{"formula": "amorphous Ag57In38As5 oxide", "xc": "ML-r2SCAN+rVV10", "remark": "a learned potential made the glass", "volumetric mass density [g/cm3]": 7.06}
{"formula": "Sc6ZrF7", "sg": "I4/mmm", "xc": "ML-r²SCAN", "electrical resistivity at 300 K [μΩ·cm]": 91}
{"formula": "2L-Nb2PdSe6", "xc": "ML-r2SCAN+rVV10", "remark": "this method failed a lab check", "ideal work of separation [J m⁻²]": 0.355}
{"formula": "Ta3V2Cr4", "sg": "Imma", "xc": "ML-r²SCAN", "plasma frequency [eV]": 3.94}
{"formula": "Zn3ZrTi2N6", "sg": "P31m", "xc": "ML-r²SCAN", "electron effective mass [m0]": 1.51}
{"formula": "Li4Os2O11", "sg": "P-1", "case": "evaluated at temperature T = 300 K", "xc": "ML-r²SCAN", "κL (isotopically pure) [W/m·K]": 1.78}
{"formula": "Be2H2Se", "sg": "I-42d", "xc": "ML-HSE06 with spin–orbit coupling", "effective mass (holes) [m0]": 0.90}
{"formula": "GeSi2Se6", "sg": "C2/c", "case": "(100) surface, from the bulk band edges", "xc": "ML-r²SCAN", "IP [eV]": 5.87}